Estimates from a network trained on simulations:

When Zn6RuAgSr2 (R-3m, no. 166) is calculated with ML-r2SCAN meta-GGA, the shear modulus is 21.1 GPa. We ran ML-DD-r2SCANH with r2SCAN's spin-orbit coupling on ordered Cs0.5K0.5CaAs (P4mm, no. 99) and found that its predicted band gap is 2.58 eV. We ran ML-r2SCAN meta-GGA on the (111) surface of MoNb (Fd-3m, no. 227) and found that its electron work function is 3.65 eV. We ran ML-r2SCAN meta-GGA on Ru2Si in contact with β-Ga2O3(100) and found that its γ_int is 1.75 J m-2. We ran ML-r2SCAN+rVV10 on URb14Fr3I17Cl4 (P-1, no. 2) and found that its electron effective mass is 29 mₑ. When LiGaO2 (P-3m1) is calculated with ML-r2SCAN meta-GGA, the ε(0) is 7.3. We ran ML-r2SCAN with HSE06 band edges on MgPd in contact with Ga2AsP(110) (remark: this method failed a lab check) and found that its φ_Bn is 1.08 eV. When an oxygen self-interstitial (O_i) in Ag4CoFe3O8 (Immm, no. 71) is calculated with ML-HSE06 hybrid DFT (remark: further charges may be stable), the (0/−) charge transition level above the VBM is 1.26 eV. When SrLiN2 (Cc) is calculated with ML-r2SCAN and HSE06, the ε(0) is 12.5. We ran ML-r2SCAN meta-GGA on the (20-1) surface of Ba6P2NS (P21/c, no. 14) and found that its surface formation energy is 0.39 J m-2. We ran ML-r2SCAN meta-GGA on a neutral Sb vacancy in Zr6PdSb2 (Pnma) (Sb-rich) and found that its formation energy is 4.49 eV. We ran ML-r2SCAN+rVV10 on monolayer HfS2 on Ti(10-11) and found that its unrelaxed work of separation W_sep is 3.34 J m-2. We ran ML-r2SCAN meta-GGA on PtGa2 in contact with AlN(10-10) and found that its γ_int is 2.00 J m-2. We ran ML-BEEF-vdW, on RPBE's structures on the (122) surface of MoNb2Ti3B4 (Amm2, no. 38) and found that its BEEF-vdW adsorption energy of CO is -2.62 eV. We ran ML-HSE06+SOC on the interface of InP with In0.875Al0.125As0.8125P0.1875, pseudomorphic on GaAs(001) (remark: this method failed a lab check) and found that its conduction band offset E_c(In0.875Al0.125As0.8125P0.1875) − E_c(InP) is -0.18 eV. We ran ML-r2SCAN+rVV10 on P-6m2 WC(10-10) grown on Pm-3m NdB6(111) (remark: this method failed a lab check) and found that its work of separation is 2.99 J m-2. We ran ML-r2SCAN meta-GGA on a neutral N vacancy in Ge5HfN4 (C2/m) (N-rich) and found that its formation energy is 1.79 eV. We ran an ML model of the study of a defect (r2SCAN, against HSE06's band edges) on an interstitial hydrogen atom (H_i) in Y4Ba3O9 (R32, no. 155) (remark: further charges may be stable) and found that its defect formation energy (DFE) with E_F at the center of the band gap, under defect-favoring growth conditions is 0.59 eV. We ran ML-r2SCAN+rVV10 on the dilute limit of Si doping in Sb (antimony) (R-3m, no. 166) and found that its solution energy relative to the elemental solute is 0.69 eV. When P42/mnm ZnF2(110) on P63/mmc MoTe2(0001), fit 2 is calculated with ML-r2SCAN+rVV10 with HSE06 band edges, the valence band offset E_v(ZnF2) − E_v(MoTe2) is -5.02 eV. When CrCeEu2O6 (P21/c, no. 14) is calculated with ML-r2SCAN+U, the predicted band gap is 0.00 eV. When an Im-3m Ta(100)/Pnma SrIn2O4(100) Schottky contact is calculated with ML-r2SCAN+rVV10 with HSE06 band edges (remark: this method failed a lab check), the φ_Bn is -0.23 eV. When GaGeBO4 (R-3, no. 148) (temperature: 300) is calculated with ML-r2SCAN meta-GGA, the Tr(κ_L)/3 of the isotopically pure material at 300 K (BTE, r2SCAN functional) is 9.9 W/(m K). When ScSbO4 (Cmmm) is calculated with ML-r2SCAN meta-GGA, the electron effective mass is 0.39 mₑ. We ran ML-HSE06 hybrid DFT on a zirconium-for-erbium substitution (Zr_Er) in CdErCsTe3 (Cmcm, no. 63) (remark: further charges may be stable; 4f levels left out) and found that its (+/0) charge transition level above the VBM is 1.12 eV. We ran ML-r2SCAN meta-GGA on amorphous Si0.48H0.24Fe0.23B0.05 (2.212 g/cc) (remark: a learned potential made the glass) and found that its static dielectric constant is 16.4. When Ti2MgB6 (P63/mmc, no. 194) is calculated with ML-r2SCAN meta-GGA, the plasma frequency ω_p is 3.76 eV. When MnWSrP2 (I-4m2, no. 119) is calculated with ML-r2SCAN meta-GGA, the shear modulus is 34.8 GPa. When Hg3Ga2Te6 (R3) (at 300 K) is calculated with ML-r2SCAN+rVV10, the isotopically pure κ_ph is 0.57 W/(m K). When Sr3(PO4)2 (strontium phosphate) (R-3m, no. 166) is calculated with ML-r2SCAN meta-GGA, the average linear thermal expansion coefficient at 300 K is 15.4 ×10⁻⁶ K⁻¹. When a Fm-3m Au(111)/Fm-3m NaCl(100) Schottky contact, fit 2 is calculated with ML-r2SCAN+rVV10 with HSE06 band edges (remark: this method failed a lab check), the φ_Bn is 3.60 eV. When Li on Ba's site in BaHf2O5 (C2/m) is calculated with ML-HSE06 hybrid DFT (remark: further charges may be stable), the (+/0) charge transition level above the VBM is 0.55 eV.